Estimated by a model fitted to DFT

With ML-HSE06, we obtain for an aluminum atom occupying a hafnium site paired with potassium replacing a hafnium atom in monoclinic HfO2 a binding energy associated with Al_Hf(-1) + K_Hf(-2) → Al_Hf–K_Hf(-3) of 1.08 eV.